Machine-learning estimates, not calculations

Q: What does ML-DFT-HSE06 give for niobium incorporated on the hafnium sublattice next to indium incorporated on the hafnium sublattice in monoclinic HfO<sub>2</sub> (remark: shallow levels aren't counted)?
A: The transition level above valence band (-1/-2) is 4.74 eV.